O on P's site in BaP3 (C2/m) (in the growth that favours it most) was studied in ML-r2SCAN+rVV10 with HSE06 band edges (remark: further charges may be stable), where its ΔH_f (E_F = E_VBM + E_g/2) equals 2.19 eV. TiAl(101) on NiGe(111) was studied in ML-r2SCAN+rVV10 (remark: this method failed a lab check), where its interfacial cleavage energy equals 3.14 J/m2. Within ML-r2SCAN, trigonal Ag1 F6 Hg1 Ru1 (P3̄1c, trigonal) (300 K) is found to have an isotopically pure lattice thermal conductivity of 0.67 W/m-K. The (120) surface of LaCo4Ge4 (I4/m) was studied in ML-r2SCAN, where its meta-GGA (r2SCAN) adsorption energy for *N equals -0.31 eV. Within ML-r2SCAN+rVV10, monoclinic Ni3 Pd1 Pt2 Si2 Ta4 (Cm, monoclinic) is found to have a bulk modulus K of 246 GPa. The (10-1) surface of Sr6Te5Se (C2) (from the bulk band edges) was studied in ML-HSE06, where its valence band maximum below the vacuum level equals 4.94 eV. Within ML-r2SCAN, monoclinic O4 Sc1 U1 (P2₁/c, monoclinic) is found to have a ΔH_f of -3.67 eV atom⁻¹. La4Ag2Ni5 (P2/m) was studied in ML-r2SCAN, where its unscreened plasma frequency equals 2.82 eV. MgAl4SiP6 (I212121) was studied in ML-r2SCAN+rVV10, where its shear modulus μ equals 45.7 GPa. Within ML-r2SCAN+rVV10 with HSE06 band edges, Cmcm La3TaO7(110) on P3221 SiO2(10-11), fit 3 is found to have a valence band offset of the film with respect to the substrate of 2.46 eV. Within ML-r2SCAN, Ca2ZnSi2 (C2/m) is found to have a ΔH_f of -0.51 eV atom⁻¹. Within ML-r2SCAN, Ca2LaSm3SnO10 (Fd-3m) is found to have an ε_inf of 3.76. P63mc GaN(0001)A on R-3m Bi2Te2Se(0001) was studied in ML-r2SCAN+rVV10 with HSE06 band edges, where its valence band offset of the film with respect to the substrate equals -1.86 eV. Within ML-PBEsol, hexagonal Ag6 Lu1 Nb3 Pd12 V2 (P6̄2m, hexagonal) is found to have a room-temperature resistivity of 45.6 μΩ cm. Within ML-r2SCAN, the cubic Al1 Mg1 Rh2(331) surface (Fm3̄m, cubic) is found to have a work function φ of 4.19 eV. hcp Tl(101̄1) grown on B20 PdGa(111) was studied in ML-r2SCAN+rVV10 (remark: this method failed a lab check), where its work of separation (WoS) equals 1.89 J/m2. The (10-13) surface of K8Ba7CaSb8 (P31m) was studied in ML-r2SCAN, where its valence band maximum below the vacuum level equals 2.61 eV. hexagonal Np1 O3 Zr1 (P6₃mc, hexagonal) was studied in ML-r2SCAN, where its shear modulus μ equals 77 GPa. Within ML-r2SCAN+rVV10, Ba3Pt4Sn4 (Immm) is found to have an unscreened plasma frequency of 3.47 eV. a two-layer SrB₂N₂H₁₀ slab was studied in ML-r2SCAN+rVV10 (remark: this method failed a lab check), where its reversible work of separation per unit interface area equals 0.285 J/m2. Within ML-HSE06, the tetragonal As1 Be1 K1(100) surface (P4/nmm, tetragonal) (from the bulk band edges) is found to have a valence band maximum below the vacuum level of 3.38 eV. Within ML-r2SCAN+rVV10, amorphous titanium aluminum silicon oxynitride (Al/(Ti+Al+Si) = 0.36, Si/(Ti+Al+Si) = 0.14, N/(N+O) = 0.28) (remark: a learned potential made the glass) is found to have a volumetric mass density of 3.57 g/cm³. monolayer GeS on a NiSi₂(110) electrode was studied in ML-r2SCAN+rVV10 with HSE06 band edges (remark: this method failed a lab check), where its Φ_Bn equals 1.22 eV. Sc2ZnGa8 (P4/mmm) was studied in ML-r2SCAN, where its bulk modulus K equals 79 GPa. Within ML-r2SCAN+rVV10, cubic LaS(100) grown on β-Mn-type Mo₃Al₂C(110) (remark: this method failed a lab check) is found to have a work of separation (WoS) of 1.96 J/m2. Within ML-r2SCAN, SrRuPdGe2 (I-4m2) is found to have an unscreened plasma frequency of 3.84 eV. The (001) surface of Zr2MoRu (P4/mmm) was studied in ML-r2SCAN, where its work function φ equals 3.61 eV. Within ML-r2SCAN, tetragonal Mn2 Mo1 Pt9 (P4̄m2, tetragonal) is found to have a room-temperature resistivity of 30.3 μΩ cm. the orthorhombic Al2 Cs1 O6 Ta1(010) surface (Pmn2₁, orthorhombic) (from the bulk band edges) was studied in ML-r2SCAN, where its valence band maximum below the vacuum level equals 5.10 eV. Within ML-r2SCAN, crystalline WCoN2 on amorphous Al2O3 (remark: a learned potential made the glass; this method failed a lab check) is found to have an effective work function (EWF) of 4.32 eV. monoclinic Ba3 In3 P1 Sb3 (C2/m, monoclinic) was studied in ML-HSE06, where its estimated band-gap energy equals 0.00 eV. monoclinic Ba6 Hg5 Pb4 S25 (Pc, monoclinic) was studied in ML-r2SCAN+rVV10, where its estimated band-gap energy equals 1.58 eV.